Crystal  Space group  Method  m$_{e}$* [m0]
Fr$_{2}$Cu$_{2}$Te$_{2}$O$_{7}$  P$\bar{3}$m1, No. 164  ML-DFT (r2SCAN)  4.3
K$_{2}$BaU$_{2}$TiAl$_{2}$O$_{12}$  C2/c, No. 15  ML-r2SCAN+U  5.0
Li$_{3}$PbRuO$_{6}$  P$\bar{1}$, No. 2  ML-DFT (r2SCAN)  2.13
C3H6BiN9O  Cmc21  ML-r2SCAN+rVV10  2.71
AcCuIO$_{6}$  P312, No. 149  ML-DFT (r2SCAN)  8.8
Sr$_{3}$InAlO$_{6}$  R$\bar{3}$c, No. 167  ML-DFT (r2SCAN)  0.40
Cu2CaTi3O9  P4/mmm  ML-DFT (r2SCAN)  1.08
RbPb$_{2}$IBr$_{4}$  I4/mcm, No. 140  ML-DFT (r2SCAN)  0.47
Ca4LuV2GaO12  C2/c  ML-HSE06 with spin-orbit coupling where it matters, over all directions  2.06
Ba$_{4}$Sn$_{2}$PbI$_{4}$Cl$_{10}$  P$\bar{1}$, No. 2  ML-r2SCAN+rVV10  0.77
C4H6N6O  Cc  ML-r2SCAN+rVV10  8.1
Mn$_{2}$PaV$_{3}$O$_{12}$  Pm, No. 6  ML-r2SCAN+U  6.2
magnesium zirconate (MgZrO$_{3}$)  Pnma, No. 62  ML-DFT (r2SCAN)  1.23
SrSnTeO6  P63/mmc  ML-DFT (r2SCAN)  0.45
KTlSb2AuF11  R3  ML-DFT (r2SCAN)  1.67
LuLiGe2Te4  Cm  ML-r2SCAN+rVV10, without spin-orbit coupling, over all directions  0.31